Estimates, from a fitted model

For each compound: ML-estimated Debye temperature Θ_D [kelvin]; ML-estimated melting point T_m [K]; ML-estimated atomic volume Ω [Å³]
NbSnTe3, 183, 1200, 28
Sr2CaSb2, 206, 1500, 36
GaTe6Br3, 137, 600, 34
Fe12Nd2Sb7 (P-6, #174), 281, 1400, 17.0
ScNi4As2, 370, 1500, 13.4
TaRh2Ge2, 276, 1600, 15.1
Nb2V3.15Ge0.85, 434, 2000, 15.2
B13Sc, 1179, 2200, 7.8
Cu2YSb2S2O4, 287, 1200, 15.8
ZrI4, 113, 710, 41
ScAg3Se3, 186, 1200, 22
K2P2PbO8, 323, 1200, 14.5
Pd2GaZr (I4/mmm, #139), 198, 1600, 16.2
PtSrP3, 322, 1500, 19.8
Nb2SiN, 498, 2200, 13.2
AlSi, 504, 960, 18.4